Machine-learning estimates, not calculations

We ran ML-predicted HSE06 hybrid DFT on C$_{Ge}$–O$_{Ge}$ in rutile GeO$_2$ (remark: shallow levels aren't counted) and found that its E(1-/2-) - E$_{VBM}$ is 3.29 eV.